Estimates for ideal, clean interfaces

Compound	Theory	Remark	Work of separation [J/m²]
P4/mmm K2PdCl4(001) on I4/mmm CaO2(001)	ML-estimated r2SCAN+rVV10	-	0.21
tetragonal Ba₂CaWO₆(110) covered by cubic TiRu(100)	ML-estimated r2SCAN+rVV10	this method failed a lab check: work of separation	3.27
cubic AlP(100) covered by trigonal Ta₂C(0001)	ML-estimated r2SCAN+rVV10	this method failed a lab check: work of separation	3.13
Im-3m W(110) on F-43m BP(100)	ML-estimated r2SCAN+rVV10	this method failed a lab check: work of separation	4.32
orthorhombic FeSe₂(101) covered by cubic InP(100)	ML-estimated r2SCAN+rVV10	-	1.11
hexagonal CaIn₂P₂(101̄0) covered by hexagonal Co(101̄0)	ML-estimated r2SCAN+rVV10	this method failed a lab check: work of separation	1.66
cubic LiBr(100) covered by cubic GaSb(100)	ML-estimated r2SCAN+rVV10	-	0.22
C15 YPt₂(110) covered by hexagonal LaGa₂(0001)	ML-estimated r2SCAN+rVV10	-	2.95
Fd-3m Ca2Ta2O7(100) on Pnma Sr3SiO(010)	ML-estimated r2SCAN+rVV10	-	2.65
cubic SrF₂(110) covered by tetragonal AlInAs₂(112) [zincblende (110)]	ML-estimated r2SCAN+rVV10	-	0.9
Cd(0001)/TiSi₂(001) (C54 type)	ML-estimated r2SCAN+rVV10	this method has passed no lab check, and failed one on pairs that react	1.57
cubic YB₆(111) covered by fcc Ni(111)	ML-estimated r2SCAN+rVV10	-	3.13
tetragonal MnAl(001) covered by tetragonal W₅Si₃(110)	ML-estimated r2SCAN+rVV10	-	4.32
perovskite CaSnO₃(001) covered by B2 PrMg(100)	ML-estimated r2SCAN+rVV10	this method failed a lab check: work of separation	3.43
P-3m1 ZrTe2(0001) on P63/mmc PtSb(10-11)	ML-estimated r2SCAN+rVV10	-	0.9
rhombohedral RbSmS₂(0001) covered by orthorhombic Ba₂ZnBi₂(011)	ML-estimated r2SCAN+rVV10	-	0.31
tetragonal ZnF₂(100) covered by tetragonal NbP(101)	ML-estimated r2SCAN+rVV10	this method failed a lab check: work of separation	1.41
In(101)/anti-CdI2-type Ta₂C(011̄2)	ML-estimated r2SCAN+rVV10	this method has passed no lab check, and failed one on pairs that react	2.76
Fd-3m LaMg2(100) on Cmcm SrSn(001)	ML-estimated r2SCAN+rVV10	-	1.29
P63/mmc MoS2(0001) on R-3m Ba3P2O8(0001)	ML-estimated r2SCAN+rVV10	-	0.29
P63/mmc Cr2AlC(0001) on Pmmn RuB2(001)	ML-estimated r2SCAN+rVV10	-	4.14
Fd-3m LiGa(110) on Pnma LaYO3(100)	ML-estimated r2SCAN+rVV10	this method failed a lab check: work of separation	1.24
Fm-3m Cu(110) on Fm-3m Li2Se(110)	ML-estimated r2SCAN+rVV10	this method failed a lab check: work of separation	1.16
α-Pt₂Si(101) covered by cubic AuZn(110)	ML-estimated r2SCAN+rVV10	-	2.51
Fm-3m Ni(111) on P63/mmc C(0001)	ML-estimated r2SCAN+rVV10	-	0.63
antifluorite Mg₂Si(110) covered by GaSe(0001) [P6₃/mmc]	ML-estimated r2SCAN+rVV10	-	0.28
Pm-3m TbHg(100) on Fm-3m Al(110)	ML-estimated r2SCAN+rVV10	-	2.53
orthorhombic Nb₃B₄(001) covered by orthorhombic ZrSi(010)	ML-estimated r2SCAN+rVV10	-	3.76
AlB2-type YSi₂(101̄1) covered by cubic VN(100)	ML-estimated r2SCAN+rVV10	-	1.2
cubic SrTiO₃(110) covered by orthorhombic CuTe(001)	ML-estimated r2SCAN+rVV10	this method failed a lab check: work of separation	0.32
pyrochlore Bi₂Ir₂O₇(100) covered by orthorhombic NbB(010)	ML-estimated r2SCAN+rVV10	-	4.21
rhombohedral Zr₃O(0001) covered by tetragonal CuAu(001)	ML-estimated r2SCAN+rVV10	-	4.02